A fitted model's guesses

1. SnLaON glass (29.7 at.% Sn, 12.7 at.% La, 16.1 at.% O and 41.5 at.% N): ML-r²SCAN+rVV10 (remark: a learned potential made the glass) modulus of elasticity 90 GPa
2. MgTe$_{4}$Mo$_{6}$Se$_{9}$ (space group P2$_{1}$/m), (010) facet, from the bulk band edges: ML-HSE06 hybrid DFT ionisation energy 5.14 eV
3. La2P4O13 (space group C2/c), interstitial La: ML-DD-RSH-CAM (remark: further charges may be stable) (0/1−) charge transition level above the VBM 7.90 eV
4. amorphous Ga8Ge4Te79Si9: ML-r²SCAN+D3 (remark: a learned potential made the glass) energy of formation per atom -0.01 eV/atom
5. MgTe (space group F-43m), Co on Mg's site: ML-r²SCAN+rVV10 with HSE06 band edges (remark: further charges may be stable) (1+/0) charge transition level above the VBM 0.24 eV
6. AlTaB$_{4}$ (space group P6/mmm): ML-r2SCAN meta-GGA ρ(300 K) 10.3 μΩ·cm
7. K$_{7}$Ta$_{2}$TeO$_{3}$F$_{17}$ (space group P222): ML-r2SCAN meta-GGA conduction-band effective mass 6.9 m_e
8. CuSe$_{2}$(010)/BaNbO$_{3}$(111) stack: ML-r²SCAN+rVV10 (remark: this method failed a lab check) work per unit area to separate the interface into two free surfaces 3.21 J/m^2